A fitted model's guesses for materials that may not exist (not calculations).

At the ML-DFT (r2SCAN) level, a dilute Y solute in W in Im-3m shows a solution energy referenced to the solute's elemental chemical potential of 2.49 eV.